Estimated by a model fitted to DFT

monoclinic BiVO₄ (111̄) on an YOF (0001) substrate; estimated r²SCAN+rVV10; work of separation (WoS) 0.4 J/m2
Rb₂CaH₄ (001) on a Na₂Te (111) substrate; estimated r²SCAN+rVV10; work of separation (WoS) 0.3 J/m2
Cmcm FeAl6(001) on Pm-3m LuMg(110); estimated r²SCAN+rVV10; work of separation (WoS) 2.5 J/m2
hexagonal MoTe₂ (0001) on an OsAl₂ (101) substrate; estimated r²SCAN+rVV10; work of separation (WoS) 0.7 J/m2
Pt₂Si (101) on a BaWO₄ (101) substrate; estimated r²SCAN+rVV10 (remark: this method failed a lab check: work of separation); work of separation (WoS) 0.5 J/m2
Ti₆O (0001) on a TiW (111) [bcc (111)] substrate; estimated r²SCAN+rVV10; work of separation (WoS) 4.7 J/m2
Fm-3m TiC(100) on P-3m1 BaMg2P2(10-11); estimated r²SCAN+rVV10 (remark: this method failed a lab check: work of separation); work of separation (WoS) 0.7 J/m2
Zn (0001) on a CsH (100) substrate; estimated r²SCAN+rVV10 (remark: this method failed a lab check: work of separation); work of separation (WoS) 0.6 J/m2
MoSi₂ (001) on a Zr₃GeO₈ (001) substrate; estimated r²SCAN+rVV10 (remark: this method failed a lab check: work of separation); work of separation (WoS) 2.2 J/m2
TiTe₂ (0001) on a BaSnF₆ (112̄0) substrate; estimated r²SCAN+rVV10 (remark: this method failed a lab check: work of separation); work of separation (WoS) 0.2 J/m2
TmTl (111) on a SrS₂ (001) substrate; estimated r²SCAN+rVV10 (remark: this method failed a lab check: work of separation); work of separation (WoS) 2.6 J/m2
ZrB₂ (101̄1) on a Hf₅Te₄ (110) substrate; estimated r²SCAN+rVV10; work of separation (WoS) 1.8 J/m2
Fe₄N (111) on a La₄Ti₃O₁₂ (011̄2) substrate; estimated r²SCAN+rVV10 (remark: this method failed a lab check: work of separation); work of separation (WoS) 1.6 J/m2
ZrW₂ (100) on a CaAg (001) substrate; estimated r²SCAN+rVV10; work of separation (WoS) 2.5 J/m2
LaRu₂ (110) on a BaSb₂O₆ (101̄1) substrate; estimated r²SCAN+rVV10 (remark: this method failed a lab check: work of separation); work of separation (WoS) 2.5 J/m2
YPt₃ (110) on a MoB₂ (101̄4) substrate; estimated r²SCAN+rVV10; work of separation (WoS) 4.2 J/m2
TmIn₃ (111) on a hexagonal GaN (0001)B substrate; estimated r²SCAN+rVV10 (remark: this method failed a lab check: work of separation); work of separation (WoS) 3.1 J/m2
AlN (101̄0) with a Rh (111) overlayer; estimated r²SCAN+rVV10 (remark: this method failed its lab check); interfacial cleavage energy 2.9 J/m2
SiTe₂ (0001) on a PdF₄ (110) substrate; estimated r²SCAN+rVV10 (remark: this method failed a lab check: work of separation); work of separation (WoS) 0.8 J/m2
RhTe (101̄1) on a hexagonal NbN (101̄0) substrate; estimated r²SCAN+rVV10; work of separation (WoS) 1.2 J/m2
Fm-3m Ag(100) on I-42d CdSiAs2(110); estimated r²SCAN+rVV10 (remark: this method failed a lab check: work of separation); work of separation (WoS) 1.3 J/m2
TiAl (001) on a NiAl (110) substrate; estimated r²SCAN+rVV10; work of separation (WoS) 4.1 J/m2
Ag (110) on a TlInTe₂ (110) substrate; estimated r²SCAN+rVV10 (remark: this method failed a lab check: work of separation); work of separation (WoS) 1.2 J/m2
Fm-3m Rh(111) on Pm-3m PbTiO3(110); estimated r²SCAN+rVV10 (remark: this method failed a lab check: work of separation); work of separation (WoS) 1.6 J/m2